Estimates, from a fitted model

Columns: ML-estimated θ_D [K]; ML-estimated rigidity [gigapascals]
Ba₀.₅Ca₀.₅PPd₃: 217, 40.1
TmBiPd: 207, 40.9
Al₀.₄Ga₂.₆Ni₂: 408, 73
HfAl₂Si: 448, 81
InFeCu₂: 254, 34.7
SmPdSi: 267, 43.4
Li₄CaC₄O₈: 458, 24.1
K₂ZnO₂: 309, 18.9
La0.99Ce0.01: 143, 13.8
Ni₂₁S₂B₆ (space group Fm3̄m): 418, 78
Ce4Ru2In0.9212Pb0.0588Ge4 (space group C2/m): 234, 41.5
Gd₂Cr₃Sb₂P₃: 307, 52
Gd₅Si₁.₁Ge₂.₉ (space group P2₁/c): 264, 42.8
TmGaGe: 283, 45.8
Re₇W₃ (space group I4̄3m): 337, 144
Fe₀.₈₇Co₀.₁₃Sb₂Te₄: 159, 15.1
Eu₃Zn₅Sb₅: 206, 21.9
AlP3: 467, 51
Ta₀.₈₈Zr₀.₁₂: 242, 60
NbBi₂: 195, 36.5
HfAl₀.₃₅Zn₂.₆₅: 313, 59
PrB₂Rh₂: 326, 60
SrAl0.95Ga0.05Ge: 255, 34.0
Li₂AlRu (space group F4̄3m): 364, 33.4
Ti2AlC0.6N0.4: 724, 121
CaMn₂N₂: 482, 71
Ag₃BiSe₄: 146, 13.1
Fe₂.₉₂Ge₁.₀₂Te₁.₈₄S₀.₁₆: 215, 23.3
TmNi₄Sn: 310, 54
CaGeSb3: 200, 20.6
Yb₀.₉Au₀.₁: 126, 12.6
Mo₀.₆₃Ru₀.₃₇: 399, 98